All values below are estimates from a machine-learned model of what the named method would give, not calculations or measurements. Some random noise has been added.

ML-predicted HSE06 pair binding energy for the Ni-on-Ge substitution paired with P on the Ge sublattice at nearest-neighbour distance in SiGe, ordered as zinc blende (the real alloy is random) (remark: all defects neutral): 1.21 eV.
Based on ML-predicted HSE06, the association energy (energy released on pairing, with all species neutral) for P on the Si sublattice and the Mn-on-Si substitution side by side in silicon is estimated at 2.10 eV.
Entry for Ge containing a single Co interstitial attached to a cluster of two Bi substituted next to a vacancy: ML-predicted HSE06 interstitial detachment energy (cost of moving the added interstitial far from the cluster, all species neutral) = about 2.06 eV.
Modelling an extra Hf atom between lattice sites and the Fe_Ge substitutional defect side by side in SiGe with ML-predicted HSE06, one finds that the pair dissociation energy (energy needed to split the neutral pair into isolated neutral defects) is 2.6 eV.
We report the ML-predicted HSE06 pair stabilization energy (energy saved by combining two neutral defects into a neutral complex) for the Li interstitial and interstitial W side by side in Si (Fd-3m) as 0.84 eV.
At the ML-predicted HSE06 level, the attachment energy (one extra neutral interstitial joining a neutral cluster, positive if bound) for a vacancy whose nearest neighbours include four As in Si (Fd-3m) after capturing the Ni_i defect is 2.14 eV.
Note that the ML-predicted HSE06 neutral-interstitial binding energy for an interstitial Pt atom added to a complex of one vacancy and one Mg on adjoining lattice sites in Ge is 3.22 eV.
